These calculated values have been blurred a little, so none is exact

Compound & Symmetry & System & Method & Remark & Result \\
\hline
4H-SiC & P63mc & Cl on C's site next to Mg on Si's site & approximate hybrid DFT (HSE06) & at or just beyond a band edge in HSE06 & transition level above valence band (+2/+1) 0.01 eV \\
AlN & - & B-Li pair (BAl–LiAl) & approximate hybrid DFT (HSE06) & - & transition level above valence band (-1/-2) 2.41 eV \\
A-La2O3 & - & N-H pair (N_{O}–H_{i}) & approximate hybrid DFT (HSE06) & the host may rearrange around N_O–H_i(+6); N_O–H_i(+6) may not be converged; N_O–H_i(+5) may not be converged & transition level above valence band (+6/+5) 1.11 eV \\
InP & - & O-vacancy pair (OP–VP) & approximate hybrid DFT (HSE06) & the host may rearrange around O_P–v_P(+2); at or just beyond a band edge in HSE06 & transition level above valence band (+4/+2) 0.09 eV \\